Machine-learning estimates, not calculations

the hexagonal NbAu₂ (101̄1)/tetragonal CuInS₂ (101) interface was studied in surrogate r2SCAN+rVV10 (remark: this method failed a lab check: work of separation), where its ideal work of separation (W_sep) equals 1.8 J/m2.

the cubic TiN (100)/pyrite CuS₂ (100) interface was studied in surrogate r2SCAN+rVV10, where its ideal work of separation (W_sep) equals 1.3 J/m2.

Within surrogate r2SCAN+rVV10, P6/mmm LaCu2(10-11) on Pm-3m TmTl(100) is found to have an ideal work of separation (W_sep) of 2.2 J/m2.

P63/mmc PtSb(10-10) on Pnma Ni2Si(101) was studied in surrogate r2SCAN+rVV10, where its ideal work of separation (W_sep) equals 2.1 J/m2.

Within surrogate r2SCAN+rVV10, Pm-3m NbO(100) on Pmn21 Ag3PS4(100) (remark: this method failed a lab check: work of separation) is found to have an ideal work of separation (W_sep) of 2.5 J/m2.

Within surrogate r2SCAN+rVV10, F-43m CdTe(110) on R-3m SrCN2(01-12) is found to have an ideal work of separation (W_sep) of 0.4 J/m2.

the tetragonal Pd₄Se (001)/hexagonal Ti (101̄1) interface was studied in surrogate r2SCAN+rVV10, where its ideal work of separation (W_sep) equals 5.1 J/m2.

Within surrogate r2SCAN+rVV10, Pnma Sr3SiO(100) on Pca21 HfO2(110) is found to have an ideal work of separation (W_sep) of 1.7 J/m2.

Within surrogate r2SCAN+rVV10, the full-Heusler Co₂FeAl (110)/cubic SrTiO₃ (100) interface (remark: this method failed a lab check: work of separation) is found to have an ideal work of separation (W_sep) of 1.5 J/m2.

Sb(0001) on ZrO2(100) (polar orthorhombic hafnia structure) was studied in surrogate r2SCAN+rVV10 (remark: this method failed a lab check: a work of adhesion's change between two substrates), where its separation work equals 0.4 J/m2.

Within surrogate r2SCAN+rVV10, the FeB-type ZrGe (110)/face-centered cubic Rh (111) interface is found to have an ideal work of separation (W_sep) of 3.7 J/m2.

Within surrogate r2SCAN+rVV10, the cubic LaPd₃ (100)/cubic YPt₃ (100) interface is found to have an ideal work of separation (W_sep) of 4.3 J/m2.